Estimates from a network trained on simulations for materials that may not exist:

We ran ML-r²SCAN+U+rVV10 on the (0001) Na2MnO2 surface in P-3m1 and found that its valence band maximum below the vacuum level is 2.02 eV.